Calculated results with some random noise added

4H-SiC, one Mg atom in place of a host Si atom and O at a site normally held by C side by side by approximate HSE06 => binding energy with pair and constituents neutral 6.16 eV
monoclinic HfO2, interstitial O with a single O interstitial as its nearest neighbour by approximate HSE06 (remark: O_i–O_i(0) is lower with its parts further apart) => binding energy for O_i(0) + O_i(0) → O_i–O_i(0) -0.1 eV
monoclinic ZrO2, La on Zr's site next to N on O's site by approximate HSE06 => pair binding energy (La_Zr(-1) + N_O(+1) → La_Zr–N_O(0)) 1.09 eV
β-Ga2O3, Li_Ga-Li_i complex by approximate HSE06 => thermodynamic +1/0 level above the valence band 1.25 eV
HfZrO4 (space group Pc), Sc on Hf's site next to a vacancy of O, an ordered alloy by approximate HSE06 => binding energy (positive if they attract) (Sc_Hf(-1) + v_O(-2) → Sc_Hf–v_O(-3)) -0.52 eV
α-Al2O3, C on O's site next to Zr on Al's site by approximate HSE06 => thermodynamic charge transition level (0/-1) from the valence band 4.4 eV
wurtzite GaN, B_Ga-Mn_Ga complex by approximate HSE06 => transition level for +2/+1 relative to the VBM 0.51 eV
silicon, antimony atom occupying a silicon site paired with an extra, interstitial nitrogen atom by approximate HSE06 => binding energy (positive if they attract) (Fermi level at the conduction band's bottom) 1.16 eV